ML estimates for possibly hypothetical materials.

* tetragonal In₂SnO₄ [I4̄2d, tetragonal], (110) slab, from the bulk band edges: ML-r2SCAN meta-GGA ionization energy 5.35 eV
* amorphous Hf₀.₄₅Y₀.₃₄Al₀.₂₁O₁.₇₂: ML-r2SCAN+rVV10 (remark: a learned potential made the glass) Young's modulus 135 GPa